MgZr3Zn2 [P4/mmm]
functional: ML-DFT (r2SCAN)
imaginary dielectric function ε_2 (interband only) at 0.5 eV: 46

CaSc2Ga4Sn [R-3m]
functional: ML-DFT (r2SCAN)
imaginary dielectric function ε_2 (interband only) at 0.5 eV: 67

Ag2PdRu3Rh10 [P4mm]
functional: ML-DFT (r2SCAN)
imaginary dielectric function ε_2 (interband only) at 0.5 eV: 239

Ti4Os5Si [P4/mmm]
functional: ML-DFT (r2SCAN)
imaginary dielectric function ε_2 (interband only) at 0.5 eV: 12.2

Ta3Nb4Pd2Se16 [R-3m]
functional: ML-r2SCAN+rVV10
imaginary dielectric function ε_2 (interband only) at 0.5 eV: 25.6

YPd4GaAl2 [R-3m]
functional: ML-DFT (r2SCAN)
imaginary dielectric function ε_2 (interband only) at 0.5 eV: 71

Ta4Zn3Fe2GeC3 [Cmcm]
functional: ML-DFT (r2SCAN)
imaginary dielectric function ε_2 (interband only) at 0.5 eV: 54

V3Ag2Pd12Ru [Cmmm]
functional: ML-DFT (r2SCAN)
imaginary dielectric function ε_2 (interband only) at 0.5 eV: 112

Sc24Ga3BiRh8 [P-62m]
functional: ML-DFT (r2SCAN)
imaginary dielectric function ε_2 (interband only) at 0.5 eV: 65

ordered Al0.4In0.4Ga0.2 [C2/m]
functional: ML-DFT (r2SCAN)
imaginary dielectric function ε_2 (interband only) at 0.5 eV: 173

Pt2AuZn [R-3m]
functional: ML-DFT (r2SCAN)
imaginary dielectric function ε_2 (interband only) at 0.5 eV: 40.6

PdPtAgIn [F-43m]
functional: ML-DFT (r2SCAN)
imaginary dielectric function ε_2 (interband only) at 0.5 eV: 36.1

Hf3P2 [P4/m]
functional: ML-DFT (r2SCAN)
imaginary dielectric function ε_2 (interband only) at 0.5 eV: 59

TiNiZn2 [F-43m]
functional: ML-DFT (r2SCAN)
imaginary dielectric function ε_2 (interband only) at 0.5 eV: 19.2

La4CuAg3 [P4/mmm]
functional: ML-DFT (r2SCAN)
imaginary dielectric function ε_2 (interband only) at 0.5 eV: 41.4

YScB2IrPdRu4 [F-43m]
functional: ML-DFT (r2SCAN)
imaginary dielectric function ε_2 (interband only) at 0.5 eV: 76